Q: What does ML-r2SCAN give for Ag6PdO8S (I4_1/amd)?
A: The elastic modulus c11 is 121 GPa.